| crystal | symmetry | theory | result |
|---|---|---|---|
| tetragonal W2Ge3 | P4/mmm | ML-r2SCAN, quasi-harmonic to first order | direction-averaged linear expansion coefficient αL(300 K) computed with the r2SCAN functional 9 ppm/K |
| Mg4P2O9 | P-3c1 | ML-r2SCAN, quasi-harmonic to first order | direction-averaged linear expansion coefficient αL(300 K) computed with the r2SCAN functional 9 ppm/K |
| U2NiN2 | R-3m | ML-r2SCAN, quasi-harmonic to first order | direction-averaged linear expansion coefficient αL(300 K) computed with the r2SCAN functional 7 ppm/K |
| cubic Sr5Si3Te6O25 | P2_13 | ML-r2SCAN meta-GGA | average linear thermal expansivity at T = 300 K 10 ppm/K |
| cubic ZnIr3 | Pm-3m | ML-r2SCAN meta-GGA | average linear thermal expansivity at T = 300 K 9 ppm/K |
| orthorhombic Mg6Al5In4Cu10 | Pmm2 | ML-r2SCAN meta-GGA | average linear thermal expansivity at T = 300 K 17 ppm/K |
| cubic barium rhodate | Pm-3m | ML-r2SCAN, quasi-harmonic to first order | direction-averaged linear expansion coefficient αL(300 K) computed with the r2SCAN functional 12 ppm/K |
| hexagonal NbFe7 | P-6m2 | ML-r2SCAN meta-GGA | average linear thermal expansivity at T = 300 K 11 ppm/K |